# Surrogate-model predictions (not simulated directly)

ML-r²SCAN+SOC run on RaSbH (space group Cm) finished: spin splitting of the valence band = 5.66 meV